Machine-learning estimates, not calculations

Calculations on Al on Hf's site next to interstitial Cu in monoclinic HfO2 (P21/c) with ML-predicted DFT-HSE06 (remark: shallow levels aren't counted) yield an E(+2/+1) - E$_{VBM}$ of 0.81 eV. With ML-predicted DFT-HSE06, we obtain for Li on Al's site next to a vacancy of O in alpha-Al2O3 (R-3c) (remark: shallow levels aren't counted) an E(+2/+1) - E$_{VBM}$ of 0.57 eV.